Surrogate-model predictions for materials that may not exist.

Nb₄HfSc [P-3m1] by ML-r2SCAN → least unscreened plasma energy over polarisations 3.99 eV